Estimated by a model fitted to DFT

At the ML-predicted r²SCAN+rVV10 level, cubic Ca (111) grown on tetragonal Ni₂B (101) shows a work of separation of 2.9 J/m². According to ML-predicted r²SCAN+rVV10, rutile-structured IrO₂ (100) with a Ba (110) overlayer (remark: this method has passed no lab check, and failed one on pairs that react) has a work of separation of 3.51 J/m². At the ML-predicted r²SCAN+rVV10 level, Pm-3m CoGa(110) on P63/mmc Tm(10-10) shows a work of separation of 3.25 J/m². According to ML-predicted r²SCAN+rVV10, L12 TmIn₃ (110) grown on cubic La₂Hf₂O₇ (110) (remark: this method failed a lab check: work of separation) has a work of separation of 0.99 J/m². At the ML-predicted r²SCAN+rVV10 level, Im-3m V(100) on I4/m Hf5Te4(110) shows a work of separation of 2.09 J/m². At the ML-predicted r²SCAN+rVV10 level, NaCl-type HoN (100) grown on wolframite-type ZnWO₄ (111) shows a work of separation of 1.14 J/m². At the ML-predicted r²SCAN+rVV10 level, orthorhombic ScGe (010) grown on trigonal BaZnO₂ (101̄0) (remark: this method failed a lab check: work of separation) shows a work of separation of 1.61 J/m². According to ML-predicted r²SCAN+rVV10, Pnma LaYO3(001) on P21/c Sr2B2O5(001) has a work of separation of 1.06 J/m².